Task: estimate the ML-HSE06 with spin–orbit coupling result for Si0.28125Ge0.71875/MgS0.5Se0.5 on Si0.375Ge0.625(001) (remark: this method failed a lab check).
Answer: hole barrier from Si0.28125Ge0.71875 into MgS0.5Se0.5 2.26 eV

Q: What does ML-HSE06 with spin–orbit coupling give for the In0.5Ga0.5As0.9375Sb0.0625/In0.1875Al0.8125As0.625Sb0.375 interface grown on InP(110) (remark: this method failed a lab check)?
A: The hole barrier from In0.5Ga0.5As0.9375Sb0.0625 into In0.1875Al0.8125As0.625Sb0.375 is 0.07 eV.

Task: estimate the ML-HSE06 with spin–orbit coupling result for the In0.75Al0.0625Ga0.1875As/Ge interface grown on Zn0.75Cd0.25Se(001) (remark: this method failed a lab check).
Answer: hole barrier from In0.75Al0.0625Ga0.1875As into Ge -0.46 eV

Task: estimate the ML-HSE06 with spin–orbit coupling result for the InxGa1−xP (x = 0.125)/Ge1−xSnx (x = 0.0625) interface grown on Ge(110) (remark: this method failed a lab check).
Answer: hole barrier from In0.125Ga0.875P into Ge0.9375Sn0.0625 -1.08 eV

Q: What does ML-HSE06 with spin–orbit coupling give for the In0.375Al0.4375Ga0.1875As/In0.125Ga0.875As0.3125Sb0.6875 interface grown on GaSb(110) (remark: this method failed a lab check)?
A: The hole barrier from In0.375Al0.4375Ga0.1875As into In0.125Ga0.875As0.3125Sb0.6875 is -0.55 eV.

Task: estimate the ML-HSE06 with spin–orbit coupling result for the InxAl1−xAs (x = 0.9375)/AlAs1−xSbx (x = 0.875) interface grown on InP(001) (remark: this method failed a lab check).
Answer: hole barrier from In0.9375Al0.0625As into AlAs0.125Sb0.875 -0.28 eV

Q: What does ML-HSE06 with spin–orbit coupling give for the AlxGa1−xN (x = 0.9375)/In0.125Al0.625Ga0.25N interface grown on Al0.5625Ga0.4375N(10−10) (remark: this method failed a lab check)?
A: The hole barrier from Al0.9375Ga0.0625N into In0.125Al0.625Ga0.25N is -0.49 eV.

Task: estimate the ML-HSE06 with spin–orbit coupling result for the AlAs1−xSbx (x = 0.4375)/In0.25Ga0.75As0.875Sb0.125 interface grown on InP(001) (remark: this method failed a lab check).
Answer: hole barrier from AlAs0.5625Sb0.4375 into In0.25Ga0.75As0.875Sb0.125 -0.28 eV